| Crystal | Symmetry | System | Theory | Remark | Result |
|---|---|---|---|---|---|
| In4Rh7As6 | Im-3m | (111) surface | an ML model of the study of adsorption in HSE06+D4 (starting from r2SCAN's structures) | - | adsorption energy of CO by HSE06+D4 -1.69 eV |
| Ni3Zr gate on SiO2 | - | - | ML-r2SCAN | a learned potential made the glass; this method failed a lab check | effective work function 4.02 eV |